Rough figures, taken from calculations and perturbed at random

approximate HSE06 run on diamond cubic Si (space group Fd-3m), Na_i defect immediately neighbouring Pt on the Si sublattice finished: position of the +1/0 level above the VBM = 0.08 eV
approximate HSE06 run on tetragonal GeO2, N_O-N_O complex finished: position of the +3/+2 level above the VBM = 1.16 eV
approximate HSE06 run on ZB GaAs, Ga on As's site next to Ga on As's site finished: transition level above valence band (+1/0) = 0.27 eV
approximate HSE06 run on alpha-Al2O3 (space group R-3c), Y on Al's site next to Zn on Al's site finished: E(+1/0) − E_VBM = 0.9 eV
approximate HSE06 run on monoclinic ZrO2, first-neighbour pair formed by substitutional Si on the Zr site and the Ti_Zr substitutional defect (remark: the host may rearrange around Si_Zr–Ti_Zr(+2); the host may rearrange around Si_Zr–Ti_Zr(+3)) finished: transition level above valence band (+3/+2) = 0.56 eV
approximate HSE06 run on α-quartz SiO2, nearest-neighbour configuration of C substituting for O and one Mg atom in place of a host Si atom (remark: C_O–Mg_Si(-3) may not be converged; C_O–Mg_Si(-4) may not be converged) finished: -3/-4 ionization level above the VBM = 7.47 eV
approximate HSE06 run on rutile SnO2 (space group P42/mnm), first-neighbour pair formed by the Zn_Sn substitutional defect and substitutional Zn on the Sn site (remark: the host may rearrange around Zn_Sn–Zn_Sn(+2); the host may rearrange around Zn_Sn–Zn_Sn(0)) finished: ε(+2/0) above the valence band maximum = 0.2 eV
approximate HSE06 run on wurtzite AlN (space group P63mc), Ge_Al-Mg_Al complex finished: 0/-2 thermodynamic level (from VBM) = 5.63 eV